Rough figures, taken from calculations and perturbed at random

| crystal | case | functional | remark | complex binding energy (Sn_Hf^× + Sr_Hf^• -> (Sn_Hf-Sr_Hf)^•, positive if bound) [eV] |
|---|---|---|---|---|
| monoclinic HfO2 | pair made of a Sr-for-Hf substitution and a Sn-for-Hf substitution | approximate HSE06 hybrid DFT | the host may rearrange around Sn_Hf–Sr_Hf(+1); a lower state of Sn_Hf–Sr_Hf(+1) may be missing; the host may rearrange around Sr_Hf(+1) | 0.38 |